Values estimated by a neural network for possibly hypothetical materials (not first-principles results).

orthorhombic WLu2O6 in No. 19, hydrogen interstitial / ML-HSE06 (remark: further charges may be stable) / transition level above valence band (+1/0) 3.9 eV
orthorhombic Hg3Ga3BeSe8 in No. 56, hydrogen interstitial / ML-HSE06 (remark: further charges may be stable) / transition level above valence band (+1/0) 1.4 eV
orthorhombic Ti2Sr5N6 in No. 71, oxygen atom occupying a nitrogen lattice site / ML-r2SCAN with HSE06 band edges (remark: further charges may be stable) / transition level above valence band (+1/0) 1.9 eV
CaZrV2O8 in I-4m2, interstitial H / ML-HSE06 (remark: further charges may be stable) / transition level above valence band (+1/0) 3.0 eV
orthorhombic SrNa2Cl4 in No. 63, gadolinium atom occupying a sodium lattice site / ML-r2SCAN with HSE06 band edges (remark: further charges may be stable; 4f levels left out) / transition level above valence band (+1/0) 5.9 eV
rhombohedral MgYNaTeSe2 in No. 160, phosphorus atom occupying an yttrium lattice site / ML-HSE06 (remark: further charges may be stable) / transition level above valence band (+1/0) 0.4 eV
type-VIII clathrate Si, niobium substitutional / ML-HSE06 (remark: further charges may be stable) / transition level above valence band (+1/0) 0.4 eV
Ba2Y2O5 in C2/m, Se on Y's site / ML-r2SCAN with HSE06 band edges (remark: further charges may be stable) / transition level above valence band (+1/0) 2.0 eV